These calculated values have been blurred a little, so none is exact.

As for fcc platinum(111) grown on wurtzite-derived Mg2PN3(100) (remark: this method failed a lab check: work of separation), the W_sep with approximate r2SCAN+rVV10 comes out at about 1.9 J/m2.
When rhombohedral cesium oxide (0001) grown on β-BaB2O4(11-20) is treated with approximate r2SCAN+rVV10, the W_sep is about 0.21 J/m2.
Q: What is the approximate r2SCAN+rVV10 W_sep for orthorhombic Y3Ge4(001) grown on cubic xenon(111) (remark: this method failed a lab check: work of separation)? A: 0.28 J/m2.
For the W_sep of bcc molybdenum(110) grown on cubic ZrIr3(110), approximate r2SCAN+rVV10 yields 5.6 J/m2.
Entry for trigonal tantalum hemicarbide (01-11) grown on Td-TaIrTe4(001): approximate r2SCAN+rVV10 W_sep = about 0.95 J/m2.
Property: W_sep; system: emplectite BiCuS2(001) grown on hexagonal zinc sulfide (10-10) [4H polytype]; approximate r2SCAN+rVV10 value: about 0.07 J/m2.
The approximate r2SCAN+rVV10 functional places the W_sep for C49 zirconium disilicide (010) grown on monoclinic strontium metaniobate (010) (remark: this method failed a lab check: work of separation) at about 1.78 J/m2.
For P4/mmm TaRu(110) on Pnma PdGe(101), the approximate r2SCAN+rVV10 W_sep is 4.2 J/m2.
For cubic indium antimonide (110) grown on orthorhombic barium titanate (010), approximate r2SCAN+rVV10 gives the W_sep as 0.1 J/m2.
For Pm-3m CuAu3(111) on P41212 SiO2(101) (remark: this method failed a lab check: work of separation), we find the approximate r2SCAN+rVV10 W_sep to be about 1.74 J/m2.
Going by approximate r2SCAN+rVV10, the W_sep for cubic TiPtGe(100) grown on orthorhombic Ba3P4(110) should be 1.2 J/m2.
Approximate r2SCAN+rVV10 W_sep for tungsten(110) deposited on YLF(112) (remark: this method failed a lab check: a work of adhesion's change between two substrates): about 0.8 J/m2.
